# A fitted model's guesses for materials that may not exist (not simulated directly)

Within ML-r2SCAN, the a-ZrO2/Cu3Sc interface (remark: a learned potential made the glass; this method failed a lab check) is found to have an effective work function of 3.7 eV.

Within ML-r2SCAN, Sb in Ni at 750 K is found to have a free energy of segregation to grain boundaries of -0.7 eV.